Predictions of a model fitted to DFT for materials that may not exist (not calculations)

At the ML-r²SCAN+rVV10 level, Fm-3m ZrN(100) on Pm-3m TmTl(110), fit 3 shows a work function difference (ZrN minus TmTl) of -1.65 eV.
According to ML-r²SCAN+rVV10, the monoclinic Ir4Si5(001)/TiSi2(010) (Fddd) interface, lattice match 2 has a work function difference (Ir4Si5 minus TiSi2) of 0.14 eV.
According to ML-r²SCAN+rVV10, the hexagonal Zr(10-10)/tetragonal CoGa3(001) interface has a work function difference (Zr minus CoGa3) of -0.70 eV.
At the ML-r²SCAN+rVV10 level, the tetragonal MoO2(001)/cubic TiRu(100) interface shows a work function difference (MoO2 minus TiRu) of 0.54 eV.
According to ML-r²SCAN+rVV10, the γ′-Cu3Al(001)/hexagonal WN(10-10) interface has a work function difference (Cu3Al minus WN) of -0.36 eV.
According to ML-r²SCAN+rVV10, the cubic ZrMo2(100)/CsCl-type NdCd(100) interface has a work function difference (ZrMo2 minus NdCd) of 0.50 eV.
At the ML-r²SCAN+rVV10 level, the rutile RuO2(110)/hexagonal Dy(0001) interface shows a work function difference (RuO2 minus Dy) of 2.16 eV.
At the ML-r²SCAN+rVV10 level, the kagome CoSn(10-10)/cubic TaN(100) interface shows a work function difference (CoSn minus TaN) of 1.28 eV.
According to ML-r²SCAN+rVV10, P21/m MoTe2(001) on I4/mmm ZrAl3(001) has a work function difference (MoTe2 minus ZrAl3) of 0.50 eV.
At the ML-r²SCAN+rVV10 level, the hexagonal TaS2(0001)/cubic TiC(100) interface shows a work function difference (TaS2 minus TiC) of 1.44 eV.
At the ML-r²SCAN+rVV10 level, the tetragonal ZrH2(101)/δ-NbN(100) interface shows a work function difference (ZrH2 minus NbN) of 0.68 eV.
According to ML-r²SCAN+rVV10, Fm-3m TiC(100) on Fd-3m LaMg2(111) has a work function difference (TiC minus LaMg2) of 1.37 eV.
At the ML-r²SCAN+rVV10 level, P63/mmc Hf(0001) on Fm-3m TiN(100) shows a work function difference (Hf minus TiN) of 1.78 eV.
At the ML-r²SCAN+rVV10 level, the trigonal NiTe2(0001)/L12 HfIr3(110) interface shows a work function difference (NiTe2 minus HfIr3) of -0.08 eV.
According to ML-r²SCAN+rVV10, Pmmn Cu3Sn(100) on Pm-3m ZrIr3(111) has a work function difference (Cu3Sn minus ZrIr3) of -0.11 eV.
At the ML-r²SCAN+rVV10 level, the tetragonal NbAs(001)/β-Mn-type Mo3Al2C(100) interface shows a work function difference (NbAs minus Mo3Al2C) of -0.17 eV.
According to ML-r²SCAN+rVV10, the hexagonal Nb4AlC3(0001)/cubic CoSi(100) interface, lattice match 2 has a work function difference (Nb4AlC3 minus CoSi) of -0.02 eV.
At the ML-r²SCAN+rVV10 level, Im-3m Li(110) on Pm-3m WNi(110) shows a work function difference (Li minus WNi) of -1.50 eV.
According to ML-r²SCAN+rVV10, the hexagonal HfB2(10-11)/TaN(10-10) (P-62m) interface has a work function difference (HfB2 minus TaN) of 0.40 eV.
According to ML-r²SCAN+rVV10, Fm-3m YH2(111) on Fm-3m TaC(100) has a work function difference (YH2 minus TaC) of -0.68 eV.
At the ML-r²SCAN+rVV10 level, I4/mcm Ta2Ni(110) on Fm-3m Cu(110), fit 3 shows a work function difference (Ta2Ni minus Cu) of -0.60 eV.
At the ML-r²SCAN+rVV10 level, the TaN(11-20) (P-62m)/hexagonal AuSn(10-10) interface shows a work function difference (TaN minus AuSn) of 1.60 eV.
According to ML-r²SCAN+rVV10, Fm-3m Pt(100) on P63/mmc Nb2GaC(0001), fit 2 has a work function difference (Pt minus Nb2GaC) of 1.04 eV.
According to ML-r²SCAN+rVV10, P63/mmc Ti2AlC(0001) on Imma BaAg2(011) has a work function difference (Ti2AlC minus BaAg2) of 2.42 eV.
At the ML-r²SCAN+rVV10 level, P63/mmc Ti2AlC(0001) on Fm-3m Ag(111) shows a work function difference (Ti2AlC minus Ag) of 0.30 eV.
At the ML-r²SCAN+rVV10 level, Pm-3m TiRe(110) on Pm-3m SmRh(111) shows a work function difference (TiRe minus SmRh) of 0.95 eV.
According to ML-r²SCAN+rVV10, the hexagonal Zr(10-10)/rhombohedral Sb(0001) interface has a work function difference (Zr minus Sb) of -0.45 eV.
According to ML-r²SCAN+rVV10, the bcc Li(100)/fcc Cu(100) interface has a work function difference (Li minus Cu) of -1.57 eV.
At the ML-r²SCAN+rVV10 level, the monoclinic Pd5B2(201)/cubic ScAs(100) interface shows a work function difference (Pd5B2 minus ScAs) of 0.53 eV.
At the ML-r²SCAN+rVV10 level, P4/mmm MnPt(001) on I4/mcm Fe2B(001) shows a work function difference (MnPt minus Fe2B) of -0.88 eV.
At the ML-r²SCAN+rVV10 level, the L21 Co2FeAl(110)/cubic TiN(100) interface shows a work function difference (Co2FeAl minus TiN) of 2.03 eV.
According to ML-r²SCAN+rVV10, the bcc Ta(100)/fcc Au(111) interface has a work function difference (Ta minus Au) of -1.27 eV.